| Crystal | Symmetry | System | Functional | Remark | Result |
|---|---|---|---|---|---|
| Mn3SiO8 | Immm | - | ML-r²SCAN+U | - | bulk modulus 263 GPa |
| SiO2-WO3 glass (molar ratio 90:10) | - | - | ML-r²SCAN+rVV10 | a learned potential made the glass | Young's modulus 61 GPa |
| glassy Co81Fe10B9 | - | - | ML-r²SCAN | a learned potential made the glass | formation energy 0.07 eV/atom |
| SrCuGe2O6 | C2/c | - | ML-HSE06 | - | electronic permittivity 3.33 |
| CrNiAl12 | Amm2 | (100) surface | ML-r²SCAN+rVV10 | - | work function 4.29 eV |
| Sc5Se6S2 | P4_332 | - | ML-HSE06 | - | predicted band gap 0.00 eV |
| BTe2(001) surface | P2_1/c | from the bulk band edges | ML-HSE06 | - | ionization energy 5.11 eV |
| cadmium silicon arsenide | I-42d | point defect Sn_As, in the growth that favours it most | ML-r²SCAN with HSE06 band edges | further charges may be stable | formation energy with Fermi level in mid gap 1.19 eV |
| NbSe2Br2 | P-1 | - | ML-r²SCAN+rVV10 | - | electron effective mass 1.29 electron masses |
| Cs3Rb3Tc2F16 | P63/mmc | - | ML-r²SCAN, averaged at 300 K, over all directions | - | mean hole mass 40 mₑ |
| CaLa2YSb4 | P2/m | - | ML-r²SCAN+rVV10 | - | plasma frequency 2.68 eV |
| monolayer ZrNCl on PdTe2 | - | - | ML-r²SCAN+rVV10 | - | unrelaxed work of separation 0.20 J/m² |
| Na2ThBr6 | P4_2/mnm | - | ML-HSE06 | - | formation energy -1.84 eV per atom |
| ScIn2Zr3 | Cmmm | - | ML-r²SCAN | - | shear modulus 41.0 GPa |
| Zr solute in Ru at 750 K | - | - | ML-r²SCAN | - | free energy of segregation to grain boundaries -0.62 eV |
| BaSr2CaZr4O12 | P2_1/c | - | ML-r²SCAN | - | bulk modulus 159 GPa |
| Ga3Be on an a-HfO2 substrate | - | - | ML-r²SCAN | a learned potential made the glass | unrelaxed work of separation 1.59 J/m² |
| Mg2Nb2MnO8 | C2/c | - | ML-r²SCAN+U | - | electron effective mass 7.1 electron masses |
| interface of Ge0.25Si0.75 with Ge0.03125Si0.96875, (110) orientation, at the in-plane lattice constant of In0.6875Al0.3125P | - | - | ML-HSE06 with spin–orbit coupling | this method failed a lab check | hole barrier from the first layer into the second 0.12 eV |
| 1L h-BN on a 1T-TaS2 electrode | - | - | ML-r²SCAN+rVV10 with HSE06 band edges | this method failed a lab check | electron barrier 3.93 eV |
| HfO2–SiO2–Lu2O3–TiO2 glass (48.7 mol% HfO2, 34.9 mol% SiO2, 5.8 mol% Lu2O3, 10.6 mol% TiO2) | - | - | ML-r²SCAN+rVV10 | a learned potential made the glass | formation energy -3.42 eV/atom |
| amorphous SiO2/HfO2 stack with an oxide layer whose cations are 75% bismuth and 25% germanium | - | - | ML-r²SCAN | a learned potential made the glass; this method failed a lab check; the HfO2 is largely crystalline | threshold shift -0.615 V |
| Zn4GeTe3 | Cmcm | - | ML-r²SCAN | - | bulk modulus 47.8 GPa |
| interface of AlP0.6875As0.3125 with GaP0.0625As0.9375, (110) orientation, at the in-plane lattice constant of Ge | - | - | ML-HSE06 with spin–orbit coupling | this method failed a lab check | hole barrier from the first layer into the second -0.80 eV |